# ML estimates for known or invented materials

compound, space group, functional, remark, highest-frequency Γ mode without LO–TO splitting [cm⁻¹]
Sr2Ga6O11, C2/c, ML-r²SCAN, without LO-TO splitting, 814